Neural-network predictions for real and hypothetical materials.

| Compound | Symmetry | System | Theory | Remark | Result |
|---|---|---|---|---|---|
| TlAgZrF6 (thallium silver zirconium fluoride) | P312 | - | ML-r2SCAN | - | electron effective mass 0.83 mₑ |
| BaCu6Ge2S8 | Pbcm | - | ML-r2SCAN | - | electron effective mass 0.31 mₑ |
| Cd5InAl9Te20 | P1 | (-243) surface | ML-r2SCAN+rVV10 | - | surface energy 0.51 J m-2 |
| ZrSe2 monolayer in contact with TiC(100) | - | - | ML-r2SCAN+rVV10 with HSE06 band edges | this method failed a lab check | Schottky barrier Φn 0.25 eV |
| InAs0.0625P0.9375/GaAs0.5P0.5 heterostructure on a (001) InAs0.5P0.5 substrate | - | - | ML-HSE06+SOC | this method failed a lab check | valence band offset (first layer relative to the second layer) -0.48 eV |
| I-42d CuGaS2(110) on F-43m BeSe(110) | - | - | ML-r2SCAN+rVV10 | this method failed a lab check | W_sep 1.09 J m-2 |
| Rb3USn2S6 (rubidium uranium tin sulfide) | C2/m | (31-1) surface plane | ML-r2SCAN+rVV10 | - | surface energy 0.34 J m-2 |
| Li2TiN2 (lithium titanium nitride) | P42/nmc | (100) surface plane | ML-r2SCAN+rVV10 | - | E_vac − E_VBM 3.69 eV |
| β-Al1.25In0.25Ga0.5O3/β-Al0.75In0.5Ga0.75O3 heterostructure on a (001) β-Ga2O3 substrate | - | - | an ML model of a dielectric-dependent hybrid+SOC | this method failed a lab check | conduction band offset (second layer relative to the first layer) -0.60 eV |
| Fr2FeF5 | Pnma | - | ML-r2SCAN+U and HSE06 | - | electronic dielectric constant 2.41 |
| Cs2NbCl5I | I4mm | - | ML-r2SCAN+rVV10 | - | estimated band gap 0.41 eV |
| Ir-Re-Zn compound Ir4Re3Zn | R-3m | - | ML-PBEsol | - | estimated band gap 0.00 eV |